Calculated results with some random noise added

Compound  Symmetry  Case  Theory  Remark  Result
cubic diamond (C)  -  S_C-C_i  approximate HSE06  -  binding energy E_b for S_C^{+1} + C_i^{0} ⇌ (S_C–C_i)^{+1} (positive if bound) 2.7 eV
wurtzite BeO  -  Ag_i diffusion, neutral charge state, unpaired electrons: 1  approximate r²SCAN  -  ΔE_m for migration in the (0 0 1) plane 1.45 eV
HfZrO4  Pc  Al migration by the interstitial mechanism, ordered ferroelectric, charge +3  approximate r²SCAN  -  migration energy barrier along the [1 0 0] direction 2.42 eV
InP  -  O_i diffusion, neutral charge state  approximate HSE06  -  migration barrier for 3D percolation 2.2 eV
In2O3  Ia-3  He migration by the interstitial mechanism, bixbyite, charge 0  approximate HSE06  -  migration barrier for 3D percolation 0.91 eV
beta-Ga2O3  -  Cl_O-H_i  approximate HSE06  -  (+2/0) defect level above the top of the valence band 4.32 eV
sapphire (Al2O3)  -  Ca_Al-La_Al  approximate HSE06  -  binding energy E_b for neutral defects (positive if bound) 1.03 eV
hafnon (HfSiO4)  -  B_Si-Va_O  approximate HSE06  B_Si–v_O(-4) has rearranged away from the named sites; some electrons of B_Si–v_O(-4) may be the host's own; B_Si–v_O(-4) may not be converged; B_Si–v_O(-5) has rearranged away from the named sites; some electrons of B_Si–v_O(-5) may be the host's own; B_Si–v_O(-5) may not be converged  (−4/−5) defect level above the top of the valence band 5.85 eV
Si  -  Pt_Si-F_i  approximate HSE06  -  binding energy E_b for Fermi energy at mid-gap (positive if bound) 0.85 eV
monoclinic InGaZnO4  P2/m, monoclinic  Va_O-H_i, modeled as an ordered alloy  approximate HSE06  -  binding energy E_b for Va_O^{0} + H_i^{+1} ⇌ (Va_O–H_i)^{+1} (positive if bound) 1.38 eV
hexagonal La2O3  P-3m1  Zr on La's site next to interstitial O  approximate HSE06  a level of Zr_La(0) may be missing  binding energy E_b for neutral defects (positive if bound) 2.94 eV
ferroelectric orthorhombic HfO2  -  La_Hf-Si_Hf  approximate HSE06  the host may rearrange around La_Hf–Si_Hf(+1)  binding energy E_b for La_Hf^{0} + Si_Hf^{+1} ⇌ (La_Hf–Si_Hf)^{+1} (positive if bound) 0.1 eV